Estimated by a model fitted to DFT

Calculations on C in interstitial configuration [+2] in zinc-blende AlAs with ML-predicted HSE06 yield an activation energy for migration of 0.96 eV.

With ML-estimated r2SCAN, we obtain for vanadium migration by the interstitial mechanism in TiO2 in I41/amd (anatase, charge +3) a migration barrier of 1.21 eV.

Calculations on Cr_Si + V_Si complex in the -1 charge state in SiC (3C) with ML-estimated r2SCAN yield a rate-limiting migration barrier of 3.91 eV.

Calculations on the interstitial Cr atom in charge state +3 in GeO2 (rutile) with surrogate HSE06 yield a migration barrier of 1.74 eV.

Calculations on Pt on interstitial sites with charge +2 in YF3 in Pnma (orthorhombic) with estimated HSE06 yield an energy barrier for diffusion (excluding formation) of 1.9 eV.

With surrogate HSE06, we obtain for C hopping via vacancies in Y3Al5O12 in Ia-3d (garnet, on O's site, paired with a vacancy of O, charge -2) a diffusion barrier of 3.63 eV.

With estimated HSE06, we obtain for diffusing Fe interstitials with charge +2 in HfO2 (polar orthorhombic) a diffusion barrier of 2.83 eV.

With estimated HSE06, we obtain for diffusing Ru interstitials with charge +2 in Ge (diamond-cubic) a rate-limiting migration barrier of 0.94 eV.

Calculations on the interstitial O atom in the 0 charge state in MoS2 in P63/mmc (bulk 2H) with estimated r2SCAN yield a migration barrier of 1.36 eV.

With ML-predicted r2SCAN, we obtain for H_int in fluorite-type NiSi2 an energy barrier for diffusion (excluding formation) of 0.49 eV.

Calculations on the Si interstitial carrying total charge +2 in GaSb in F-43m (zinc-blende) with estimated HSE06 yield an energy barrier for diffusion (excluding formation) of 1.01 eV.

Calculations on Fe migration by the interstitial mechanism in Cu2O in Pn-3m (cuprite, charge +3) with estimated r2SCAN yield a migration barrier of 0.55 eV.

With surrogate r2SCAN, we obtain for the +2 state of Se(i) in GaP (zinc-blende) a kinetic barrier to long-range diffusion of 1.45 eV.

Calculations on B on Zn moving with a neighbouring V_Zn carrying total charge -1 in ZnTe (zinc-blende) with surrogate r2SCAN yield a migration barrier of 1.82 eV.

With ML-r2SCAN, we obtain for Mn substituting Ga and migrating via a Ga vacancy carrying total charge -2 in Ga2O3 in C2/m (β-phase) a kinetic barrier to long-range diffusion of 2.45 eV.

Calculations on Nb_i(+2) in wurtzite ZnO with ML-predicted r2SCAN yield a kinetic barrier to long-range diffusion of 1.03 eV.

Calculations on C on O moving with a neighbouring V_O in charge state -2 in ZrO2 (monoclinic) with estimated r2SCAN yield an energy barrier for diffusion (excluding formation) of 2.97 eV.

Calculations on F(As) diffusing via V(As) carrying total charge +1 in GaAs in F-43m (zinc-blende) with estimated HSE06 yield a migration barrier of 2.58 eV.

Calculations on Al in interstitial configuration [-1] in hafnon, HfSiO4 with estimated HSE06 yield a migration barrier of 0.98 eV.

With ML-HSE06, we obtain for mobile interstitial Ag [0] in Al2O3 (θ-phase) a kinetic barrier to long-range diffusion of 0.17 eV.

Calculations on Ag(Nb) diffusing via V(Nb) in Nb in Im-3m (bcc) with ML-r2SCAN yield a diffusion barrier of 1.06 eV.

Calculations on I on interstitial sites, q = -1 in SiGe (ordered zinc-blende) with estimated HSE06 yield an energy barrier for diffusion (excluding formation) of 1.48 eV.

Calculations on H_Ta + V_Ta complex in bcc Ta with ML-predicted r2SCAN yield an energy barrier for diffusion (excluding formation) of 0.77 eV.

Calculations on Hf interstitial in the +4 charge state in wurtzite AlN with ML-estimated HSE06 yield a rate-limiting migration barrier of 1.87 eV.

Calculations on Ge on interstitial sites with charge +2 in Sc2O3 in Ia-3 (bixbyite) with ML-r2SCAN yield a migration barrier of 1.69 eV.

Calculations on Be_Ni–V_Ni pair in NiSi in Pnma (orthorhombic) with estimated r2SCAN yield an energy barrier for diffusion (excluding formation) of 2.05 eV.

Calculations on the F interstitial with charge -1 in SrTiO3 (tetragonal) with ML-estimated r2SCAN yield a migration energy of 0.92 eV.

Calculations on S migration by the vacancy mechanism in Si2N2O in Cmc21 (orthorhombic, on N's site, paired with a vacancy of N, charge -2) with estimated r2SCAN yield a hopping barrier for long-range diffusion of 4.62 eV.

With ML-estimated r2SCAN, we obtain for Ru_i^+1 in zinc-blende CdTe a migration barrier of 0.66 eV.

Calculations on vacancy-mediated P diffusion in MgO in Fm-3m (rock-salt, on O's site, paired with a vacancy of O, charge -1) with ML-r2SCAN yield a diffusion barrier of 4.91 eV.

Calculations on interstitial Pt in the 0 charge state in crystalline InGaZnO4, with Ga and Zn ordered in rows with surrogate HSE06 yield an energy barrier for diffusion (excluding formation) of 1.25 eV.

Calculations on La_i, q = +3 in BN (zinc-blende) with estimated r2SCAN yield an energy barrier for diffusion (excluding formation) of 2.93 eV.